ML-r²SCAN gives Nb₂CuGa (P4/mmm) a Re(ε) at 633 nm of -0.2.